# Neural-network predictions (not first-principles results)

La5Sn3B (No. 193) by ML-DFT (r2SCAN) => elastic tensor component C44 27.9 GPa
Sr2InIrO6 (No. 225) by ML-DFT (r2SCAN) => elastic tensor component C44 53.7 GPa
LaMn2Si2B (No. 123) by ML-DFT (r2SCAN) => elastic tensor component C44 89.4 GPa
NbSn2IrRh2Au (No. 216) by ML-DFT (r2SCAN) => elastic tensor component C44 51.5 GPa
Mn3Ga6Se2S10 (I-42m) by ML-DFT (r2SCAN) => elastic tensor component C44 33.7 GPa
LiTbGeS4 (P-6m2) by ML-r2SCAN+rVV10 => elastic tensor component C44 17.7 GPa
LaTiV2Zn2Mo2 (No. 6) by ML-DFT (r2SCAN) => elastic tensor component C44 37.7 GPa
Tl2SnZrSe4 (No. 15) by ML-r2SCAN+rVV10 => elastic tensor component C44 27.4 GPa
SbRhS4 (No. 10) by ML-r2SCAN+rVV10 => elastic tensor component C44 18.2 GPa
CaCrGe2As2O2F13 (No. 2) by ML-r2SCAN+U => elastic tensor component C44 13.8 GPa
La2Ti3Ru (R-3m) by ML-DFT (r2SCAN) => elastic tensor component C44 19.6 GPa
Sc5Ga4 (No. 12) by ML-DFT (r2SCAN) => elastic tensor component C44 62.8 GPa